Surrogate-model predictions

{"formula": "CaF2", "sg": "Fm-3m", "case": "tin migration by the interstitial mechanism, fluorite-type, charge 0", "xc": "ML-predicted HSE06", "migration barrier [eV]": 0.84}
{"formula": "GeO2", "sg": "P3121", "case": "+2 state of substitutional Se on the O sublattice diffusing with a O vacancy, α-quartz", "xc": "ML-estimated r2SCAN", "long-range migration barrier [eV]": 2.97}
{"formula": "Sc2O3", "sg": "Ia-3", "case": "migration of interstitial Nb, bixbyite, charge +2", "xc": "ML-r2SCAN", "energy barrier for diffusion (excluding formation) [eV]": 2.31}